Surrogate-model predictions

We ran ML-estimated r2SCAN+rVV10 on P42/mnm MoO2(100) on Pm-3m Pd3Sn(110) and found that its work of separation per unit area is 1.19 J m-2.

We ran ML-estimated r2SCAN+rVV10 on hexagonal La(0001)/body-centered cubic Ra(110) and found that its work of separation per unit area is 0.96 J m-2.

When rhombohedral CaMgC2O6(10-11)/orthorhombic BiVO4(010) is calculated with ML-estimated r2SCAN+rVV10, the work of separation per unit area is 0.63 J m-2.

We ran ML-estimated r2SCAN+rVV10 on Y(0001) on BaWO4(001) (scheelite structure) (remark: this method failed a lab check: a work of adhesion's change between two substrates) and found that its interface separation energy is 1.28 J m-2.